Machine-learning estimates, not calculations

| crystal | symmetry | system | functional | remark | result |
|---|---|---|---|---|---|
| α-quartz SiO2 | P3221 | Cu_Si-Sn_Si pair | ML-predicted HSE06 | - | binding energy (positive if they attract) (Cu_Si(-3) + Sn_Si(0) → Cu_Si–Sn_Si(-3)) 0.35 eV |
| m-HfO2 | - | Li on Hf's site next to Mg on Hf's site | surrogate HSE06 | - | binding energy (positive if they attract) (between neutral defects) 1.12 eV |
| bixbyite Sc2O3 | - | mobile interstitial W carrying total charge +3 | ML-r2SCAN | - | kinetic barrier to long-range diffusion 2.36 eV |
| monoclinic zirconium oxide | - | Si dopant on an O site complexed with vanadium in an interstitial position | surrogate DFT-HSE06 | - | binding energy (> 0 is attractive) for Si_{O}⁶⁺ + vanadiumᵢ²⁺ -> (Si_{O}-vanadiumᵢ)⁸⁺ -1.36 eV |
| cuprite Cu2O | - | Cl on O's site next to interstitial K | ML-HSE06 | - | binding energy (positive if they attract) (Cl_O(+1) + K_i(+1) → Cl_O–K_i(+2)) -0.39 eV |
| 4H-SiC | P63mc | 1NN complex of substitutional Ag on the Si site with an interstitial K atom | estimated HSE06 | shallow levels aren't counted | thermodynamic -1/-2 level above the valence band 1.87 eV |
| diamond cubic silicon | Fd-3m, no. 227 | vanadium interstitial defect neighboring a Cl interstitial defect | ML-predicted HSE06 | - | binding energy (positive if they attract) (Fermi level at the conduction band's bottom) 1.41 eV |
| molybdenite (MoS2) | P63/mmc | single Y atom replacing Mo next to an interstitial O atom | estimated HSE06 | - | binding energy, neutral complex from neutral partners 0.47 eV |